Approximate values: calculated results with some random noise added.

Going by approximate HSE06+SOC, the conduction band offset (second layer relative to the first layer) for the InP₀.₄₃₇₅As₀.₅₆₂₅/InP₀.₉₃₇₅As₀.₀₆₂₅ heterojunction (substrate: InAs₀.₀₆₂₅P₀.₉₃₇₅(001)) should be 0.1 eV.
According to approximate r2SCAN, the metastable (0/−) charge transition level above the VBM for the complex formed by Sc substituting for Hf and a H interstitial defect (Sc(Hf)–Hᵢ) in ordered Hf₀.₅Zr₀.₅O₂ (Pc, modeled as an ordered alloy) equals about 4.49 eV.
With the approximate r2SCAN functional, the metastable (2+/+) charge transition level above the VBM for the complex formed by Mg substituting for Ga and N substituting for O (MgGa–NO) in beta-Ga₂O₃ (C2/m) (remark: Mg_Ga–N_O(+1) is lower with its parts further apart; Mg_Ga–N_O(+1) has rearranged away from the named sites; the host may rearrange around Mg_Ga–N_O(+1)) works out to 0.82 eV.
What does approximate r²SCAN (VASP, relaxed, spin orbit: False) give for the segregation energy with respect to a bulk site of Sn for Si in the film (site 15, with 7 Ti and 1 Si as neighbours) at a contact of amorphous Ti0.62Si0.38 on Si, sample 1? about 0.94 eV.
Approximate HSE06 predicts the binding energy of the complex (positive means attraction) for Fermi energy at the valence band edge for the complex formed by Al substituting for Sn and Zn substituting for Sn (AlSn–ZnSn) in rutile O₂Sn (remark: the host may rearrange around Al_Sn–Zn_Sn(0); the host may rearrange around Zn_Sn(+2)) to be about 0.30 eV.
Turning to a-HfSiO₄ deposited on GaN (remark: a learned potential made the glass), the approximate r²SCAN with hybrid band edges valence band offset (semiconductor relative to the insulator) amounts to about 1.42 eV.
For the 2D heterostructure CdCl₂/MoSe₂ (remark: this method failed a lab check: barrier for holes), the valence band offset (bottom layer relative to the top layer) expected from approximate r²SCAN+rVV10 with HSE06 band edges is about 3.10 eV.
This section concerns Au migration by the interstitial mechanism in Si2N2O (Cmc21, orthorhombic, charge +1), whose migration barrier Em in the [0 0 1] direction in approximate r2SCAN is 0.77 eV.
Approximate r2SCAN predicts the (4+/2+) charge transition level above the VBM for Cl on O's site next to Nb on Zr's site in monoclinic ZrO2 (P21/c) to be about -0.28 eV.
Entry for PdTe₂/single-layer GeSe (remark: this method failed a lab check: a barrier's change between two contacts, against spectra): approximate r²SCAN+rVV10 with HSE06 band edges n-SBH = about 1.3 eV.
For the complex formed by F substituting for O and N substituting for O (FO–NO) in α-quartz O₂Si (remark: F_O–N_O(+1) has rearranged away from the named sites), the approximate HSE06 binding energy of the complex (positive means attraction) for Fermi energy at the valence band edge is about -0.52 eV.
Our approximate r2SCAN estimate of the upper bound for the barrier height of long-range 3-D migration for Ca interstitial migration in α-quartz O₂Si (P3₂21, q = +2) is about 1.58 eV.
